Surrogate-model predictions

Formula & Space group & Case & Functional & Remark & Result \\
\hline
m-hafnium dioxide & - & vanadium interstitial adjacent to La substituting for Hf & ML-estimated HSE06 hybrid DFT & shallow levels aren't counted & acceptor level (0/-) above E$_v$ 4.23 eV \\
theta-aluminium oxide & - & Cu interstitial adjacent to B substituting for Al & ML-estimated HSE06 hybrid DFT & - & pairing energy (positive if bound) for B$_{Al}^{0}$ + Cu$_{i}^{+}$ ⇌ (B$_{Al}$–Cu$_{i}$)$^{+}$ 0.65 eV \\
3C-SiC & F-43m & Ga on Si's site next to interstitial C & surrogate HSE06 hybrid DFT & - & pairing energy (positive if bound) for Ga$_{Si}^{-}$ + C$_{i}^{0}$ ⇌ (Ga$_{Si}$–C$_{i}$)$^{-}$ 0.35 eV \\
wurtzite aluminium nitride & - & Al-site vacancy adjacent to Sn substituting for Al & estimated HSE06 hybrid DFT & - & pairing energy (positive if bound) for Sn$_{Al}^{+}$ + V$_{Al}^{3-}$ ⇌ (Sn$_{Al}$–V$_{Al}$)$^{2-}$ 1.86 eV \\
zinc-blende gallium monoarsenide & F$\bar{4}$3m & Ti substituting for Ga adjacent to O substituting for As & ML-predicted HSE06 hybrid DFT & - & pairing energy (positive if bound) for neutral defects 0.94 eV \\
monoclinic zirconium oxide & P2$_1$/c & F substituting for O adjacent to B substituting for Zr & surrogate HSE06 hybrid DFT & - & pairing energy (positive if bound) for B$_{Zr}^{2-}$ + F$_{O}^{0}$ ⇌ (B$_{Zr}$–F$_{O}$)$^{2-}$ 1.03 eV \\
hexagonal gallium mononitride & - & Cr interstitial adjacent to In substituting for Ga & ML-estimated HSE06 hybrid DFT & - & pairing energy (positive if bound) for In$_{Ga}^{0}$ + Cr$_{i}^{2+}$ ⇌ (In$_{Ga}$–Cr$_{i}$)$^{2+}$ 0.1 eV \\
alpha-quartz silicon(IV) oxide & - & Cu interstitial adjacent to Ba substituting for Si & ML-estimated HSE06 hybrid DFT & - & pairing energy (positive if bound) for Ba$_{Si}^{-}$ + Cu$_{i}^{+}$ ⇌ (Ba$_{Si}$–Cu$_{i}$)$^{0}$ 2.72 eV \\